Machine-learning estimates for real and hypothetical materials.

Q: What does ML-r²SCAN+U give for CeTiO4 (P2/c)?
A: The effective mass (holes) is 2.15 mₑ.

Q: What does ML-r2SCAN meta-GGA give for KLiTcF6 (P-31c)?
A: The effective mass (holes) is 41 mₑ.

Q: What does ML-HSE06 with spin-orbit coupling where it matters, averaged at 300 K, over all directions give for Bi6SbAsO14 (P-1)?
A: The ⟨m_h*⟩ (HSE06) is 3.5 mₑ.

Task: estimate the ML-r²SCAN+rVV10 result for CsBBr4 (Cmcm).
Answer: effective mass (holes) 3.3 mₑ

Task: estimate the ML-r²SCAN+rVV10 result for MoGd6Cl14 (R-3c).
Answer: effective mass (holes) 4.9 mₑ

Q: What does ML-r²SCAN+rVV10 give for Ga4Ge3O12 (P-1)?
A: The effective mass (holes) is 7.1 mₑ.

Q: What does ML-r2SCAN meta-GGA give for Lu2TeS2 (R-3m)?
A: The effective mass (holes) is 0.62 mₑ.

Task: estimate the ML-r2SCAN meta-GGA result for TlInTcF6 (P3m1).
Answer: effective mass (holes) 8.1 mₑ

Q: What does ML-r²SCAN+rVV10 give for CsAgCaO2 (P3)?
A: The effective mass (holes) is 4.0 mₑ.

Task: estimate the ML-r2SCAN meta-GGA result for ScSbO4 (Pnna).
Answer: effective mass (holes) 3.7 mₑ

Task: estimate the ML-r²SCAN+U result for Fr2KMoF6 (Fm-3m).
Answer: effective mass (holes) 29.5 mₑ

Task: estimate the ML-r²SCAN+rVV10 result for Bi2ZrTe5 (Cmcm).
Answer: effective mass (holes) 0.35 mₑ

Q: What does ML-r²SCAN+rVV10 give for K3Y3US8 (R-3m)?
A: The effective mass (holes) is 10.0 mₑ.

Q: What does ML-r²SCAN+rVV10 give for CsLiMgTe2 (I-4m2)?
A: The effective mass (holes) is 1.08 mₑ.

Q: What does ML-r²SCAN+rVV10 give for Rb6Ga2SiSe8 (Pmmn)?
A: The effective mass (holes) is 4.2 mₑ.

Task: estimate the ML-r2SCAN meta-GGA result for LaYAl2O6 (P1).
Answer: effective mass (holes) 2.32 mₑ